Estimated by a model fitted to DFT

* yttrium scandate (100) deposited on aluminum arsenide (110): ML-r2SCAN+rVV10 work of separation 1.92 J/m²
* Pm-3m YZn(110) on P6/mmm AlB2(0001): ML-r2SCAN+rVV10 work of separation 3.24 J/m²
* titanium disilicide (111) (Fddd) deposited on bcc tungsten(110): ML-r2SCAN+rVV10 work of separation 4.1 J/m²
* NbAu2(11-20) deposited on germanium(111): ML-r2SCAN+rVV10 (remark: this method failed a lab check: work of separation) work of separation 2.52 J/m²
* palladium diarsenide (100) deposited on chromium monoboride (010): ML-r2SCAN+rVV10 work of separation 3.08 J/m²
* zirconium carbide (100) deposited on magnesium oxide (100): ML-r2SCAN+rVV10 (remark: this method failed a lab check: work of separation) work of separation 0.66 J/m²
* tantalum(110) deposited on nickel antimonide (0001): ML-r2SCAN+rVV10 work of separation 4.12 J/m²
* I4/mcm CuAl2(110) on P213 CoSi(110): ML-r2SCAN+rVV10 work of separation 2.78 J/m²
* silver bromide (110) deposited on cadmium telluride (110): ML-r2SCAN+rVV10 work of separation 0.45 J/m²
* HoRh(100) deposited on barium hexafluorotitanate (01-12): ML-r2SCAN+rVV10 (remark: this method failed a lab check: work of separation) work of separation 1.48 J/m²
* Cmcm ZrSi2(021) on R-3m Ca2PI(10-14): ML-r2SCAN+rVV10 (remark: this method failed a lab check: work of separation) work of separation 0.76 J/m²
* P63/mmc Zn(10-10) on P63/mcm Ti5Si3(10-10): ML-r2SCAN+rVV10 work of separation 3.38 J/m²